PaF5 in Cmc21, No. 36, (110) slab by ML-r²SCAN+rVV10 -> surface energy 0.26 J/m2